Estimates for ideal, clean interfaces

NaI(100) grown on NaHF2(01-12) / ML-r2SCAN+rVV10 / work per unit area to separate the interface into two free surfaces: 0.3 J m⁻²
Th(100) grown on WO3(001) / ML-r2SCAN+rVV10 (remark: this method failed a lab check: work of separation) / work per unit area to separate the interface into two free surfaces: 3.1 J m⁻²
Si(110) grown on Gd2Sn2O7(110) / ML-r2SCAN+rVV10 / work per unit area to separate the interface into two free surfaces: 1.6 J m⁻²
Cu(100) grown on Ni2In3(0001) / ML-r2SCAN+rVV10 / work per unit area to separate the interface into two free surfaces: 2.3 J m⁻²
Pm-3m LuMg(100) on Fm-3m AgBr(100) / ML-r2SCAN+rVV10 (remark: this method failed a lab check: work of separation) / work per unit area to separate the interface into two free surfaces: 2.4 J m⁻²
Ag2F(01-11) grown on NbSe2(0001) / ML-r2SCAN+rVV10 / work per unit area to separate the interface into two free surfaces: 0.8 J m⁻²
TaC(100) grown on La2O2Te(103) / ML-r2SCAN+rVV10 (remark: this method failed a lab check: work of separation) / work per unit area to separate the interface into two free surfaces: 1.1 J m⁻²
P6/mmm YGa2(10-11) on Pa-3 CuS2(110) / ML-r2SCAN+rVV10 / work per unit area to separate the interface into two free surfaces: 2.5 J m⁻²
Fm-3m Co2MnGa(100) on Im-3m Ta(100) / ML-r2SCAN+rVV10 / work per unit area to separate the interface into two free surfaces: 5 J m⁻²
Mg(0001) grown on BaGeO3(001) / ML-r2SCAN+rVV10 (remark: this method failed a lab check: work of separation) / work per unit area to separate the interface into two free surfaces: 0.7 J m⁻²
KSmS2(0001) grown on CuAlS2(110) / ML-r2SCAN+rVV10 / work per unit area to separate the interface into two free surfaces: 0.3 J m⁻²
Cu3Au(100) grown on CaWO4(001) / ML-r2SCAN+rVV10 (remark: this method failed a lab check: work of separation) / work per unit area to separate the interface into two free surfaces: 0.8 J m⁻²
Nb4O5(201) grown on trigonal La2O3(0001) / ML-r2SCAN+rVV10 (remark: this method failed a lab check: work of separation) / work per unit area to separate the interface into two free surfaces: 1.5 J m⁻²
I4/mmm TaNi2(110) on Fm-3m HfC(100) / ML-r2SCAN+rVV10 / work per unit area to separate the interface into two free surfaces: 3.2 J m⁻²
TbHg(100) grown on BaSrTi2O6(110) [perovskite (100)] / ML-r2SCAN+rVV10 (remark: this method failed a lab check: work of separation) / work per unit area to separate the interface into two free surfaces: 2.3 J m⁻²
Fm-3m Cs2PbCl6(111) on P63/m Si3N4(0001) / ML-r2SCAN+rVV10 / work per unit area to separate the interface into two free surfaces: 1.4 J m⁻²